* BaGeSr in Pnma, no. 62: ML-r2SCAN meta-GGA phonon cut-off frequency ν_max 152 1/cm
* Li2FePS4 in Pc: ML-r2SCAN meta-GGA phonon cut-off frequency ν_max 539 1/cm